compound	method	remark	electron barrier [eV]
a-Sc$_{0.7}$Ni$_{0.3}$O$_{1.35}$ on InGaSb$_2$	ML-r2SCAN with hybrid band edges	a learned potential made the glass; this method failed a lab check	2.78
amorphous Zr0.9Ga0.1O1.95 on AlGaAs2	ML-r2SCAN with hybrid band edges	a learned potential made the glass; this method failed a lab check	0.81
a-AlBN$_2$ on single-layer MoS$_2$	ML-r2SCAN with hybrid band edges	a learned potential made the glass; this method failed a lab check	1.82
a-N$_{0.9}$Nb$_{0.1}$O$_{2.5}$ on Si	ML-r2SCAN with hybrid band edges	a learned potential made the glass; this method failed a lab check	1.65
amorphous Al0.6Y0.4O0.91N0.39 on SiGe	ML-r2SCAN with hybrid band edges	a learned potential made the glass; this method failed a lab check	1.74
a-Hf$_2$Ho$_2$O$_7$ on 4H-SiC	ML-r2SCAN with hybrid band edges	a learned potential made the glass; this method failed a lab check; 4f levels left out	0.46
amorphous Y2Sr2O5 on Ge	ML-r2SCAN with hybrid band edges	a learned potential made the glass; this method failed a lab check	2.18
a-Y$_{0.7}$Ti$_{0.3}$O$_{1.2}$N$_{0.3}$ on single-layer WS$_2$	ML-r2SCAN with hybrid band edges	a learned potential made the glass; this method failed a lab check	2.40
a-Al$_{0.7}$B$_{0.3}$O$_{0.91}$N$_{0.39}$ on single-layer MoSe$_2$	ML-r2SCAN with hybrid band edges	a learned potential made the glass; this method failed a lab check	1.92
a-Nb$_{0.5}$Zr$_{0.5}$O$_{1.37}$N$_{0.59}$ on GaN	ML-r2SCAN with hybrid band edges	a learned potential made the glass; this method failed a lab check	0.18
amorphous Al0.8Ho0.2O1.5 on Si	ML-r2SCAN with hybrid band edges	a learned potential made the glass; this method failed a lab check; 4f levels left out	1.62
a-Si$_{0.8}$Hf$_{0.2}$O$_2$ on single-layer MoTe$_2$	ML-r2SCAN with hybrid band edges	a learned potential made the glass; this method failed a lab check	2.29
a-N$_2$O$_3$ on InGaAs$_2$	ML-r2SCAN with hybrid band edges	a learned potential made the glass; this method failed a lab check	3.20
a-GaO$_{1.29}$N$_{0.14}$ on GaSb	ML-r2SCAN with hybrid band edges	a learned potential made the glass; this method failed a lab check	-0.02
amorphous Sr2Ta2O7 on Ge	ML-r2SCAN with hybrid band edges	a learned potential made the glass; this method failed a lab check	2.48
amorphous Ga0.6Y0.4Te1.29N0.14 on 4H-SiC	ML-r2SCAN with hybrid band edges	a learned potential made the glass; this method failed a lab check	0.20
amorphous Ti0.6Au0.4O1.8 on GaN	ML-r2SCAN with hybrid band edges	a learned potential made the glass; this method failed a lab check	0.56
amorphous Sr0.9Hf0.1O1.1 on GaN	ML-r2SCAN with hybrid band edges	a learned potential made the glass; this method failed a lab check	1.20
a-B$_{0.8}$Ca$_{0.2}$O$_{1.4}$ on GaN	ML-r2SCAN with hybrid band edges	a learned potential made the glass; this method failed a lab check	3.82
amorphous Y0.6Dy0.4O1.5 on GaN	ML-r2SCAN with hybrid band edges	a learned potential made the glass; this method failed a lab check; 4f levels left out	1.30
a-Ta$_{0.7}$Al$_{0.3}$O$_{2.2}$ on single-layer WS$_2$	ML-r2SCAN with hybrid band edges	a learned potential made the glass; this method failed a lab check	0.93
amorphous Zr0.6Si0.4O2 on InGaAs2	ML-r2SCAN with hybrid band edges	a learned potential made the glass; this method failed a lab check	3.05
a-Si$_{0.7}$La$_{0.3}$O$_{1.35}$P$_{0.34}$ on 4H-SiC	ML-r2SCAN with hybrid band edges	a learned potential made the glass; this method failed a lab check	2.18
a-Ho$_{0.7}$Ga$_{0.3}$O$_{1.5}$ on single-layer MoSe$_2$	ML-r2SCAN with hybrid band edges	a learned potential made the glass; this method failed a lab check; 4f levels left out	2.27
a-Sc$_{0.8}$Ta$_{0.2}$O$_{1.7}$ on InAs	ML-r2SCAN with hybrid band edges	a learned potential made the glass; this method failed a lab check	3.24
a-Zr$_{0.8}$Ba$_{0.2}$O$_2$ on GaN	ML-r2SCAN with hybrid band edges	a learned potential made the glass; this method failed a lab check	1.71
a-Si$_{0.6}$Nb$_{0.4}$O$_{2.2}$ on 3C-SiC	ML-r2SCAN with hybrid band edges	a learned potential made the glass; this method failed a lab check	1.52
a-Nb$_{0.9}$Fe$_{0.1}$O$_{1.75}$N$_{0.44}$ on 4H-SiC	ML-r2SCAN with hybrid band edges	a learned potential made the glass; this method failed a lab check	-0.56
a-Hf$_{0.9}$Sc$_{0.1}$O$_{1.95}$ on Ge	ML-r2SCAN with hybrid band edges	a learned potential made the glass; this method failed a lab check	2.71
a-Ta$_{0.8}$Si$_{0.2}$O$_{2.06}$N$_{0.23}$ on single-layer WSe$_2$	ML-r2SCAN with hybrid band edges	a learned potential made the glass; this method failed a lab check	0.22
a-Al$_{0.8}$Zr$_{0.2}$O$_{1.37}$N$_{0.15}$ on InAlAs$_2$	ML-r2SCAN with hybrid band edges	a learned potential made the glass; this method failed a lab check	1.80
amorphous Ga0.6Hf0.4O1.7 on monolayer MoTe2	ML-r2SCAN with hybrid band edges	a learned potential made the glass; this method failed a lab check	0.63